# Output of a DFT surrogate for real and hypothetical materials (not calculations)

compound  space group  functional  Drude plasma frequency [eV]
CuNi₂Zn  P4/mmm, no. 123  ML-r2SCAN meta-GGA  5.6